These calculated values have been blurred a little, so none is exact

Crystal; Case; Method; Diffusion barrier (within the (0 0 1) plane) [eV]
SiC; Ge in interstitial configuration in charge state +2, 4H; approximate r2SCAN; 1.96